Machine-learning estimates for possibly hypothetical materials (not first-principles results).

* β-Al1.5In0.5O3/β-Al0.75Ga1.25O3 on β-Al0.25In0.25Ga1.5O3(010): an ML model of a dielectric-dependent hybrid + spin-orbit coupling (remark: this method failed a lab check) conduction-band edge of β-Al0.75Ga1.25O3 above that of β-Al1.5In0.5O3 -0.08 eV
* non-crystalline silicon aluminum yttrium oxide (Si0.51Al0.39Y0.1O1.755): ML-r²SCAN (remark: a learned potential made the glass) estimated band gap Eg including band-tail states 4.59 eV
* VPd3 in contact with GaN(10-10): ML-r²SCAN with HSE06 band edges (remark: this method failed a lab check) n-type SBH 0.90 eV
* non-crystalline Ta-Y-O (cation ratio Ta:Y = 93:7): ML-r²SCAN (remark: a learned potential made the glass) estimated band gap Eg including band-tail states 3.57 eV